Estimated by a model fitted to DFT

crystal, theory, work of separation [J/m^2]
I-42m V3S(100) on P4/mbm Ta3B2(110), ML-predicted r2SCAN+rVV10, 4.64
cubic Ac(111)/orthorhombic TiSi(001) junction, ML-predicted r2SCAN+rVV10, 2.12
tetragonal TaRu(111)/cubic Fe(110) junction, ML-predicted r2SCAN+rVV10, 4.34
trigonal MgCl2(0001)/orthorhombic AgCuS(001) junction, ML-predicted r2SCAN+rVV10, 0.17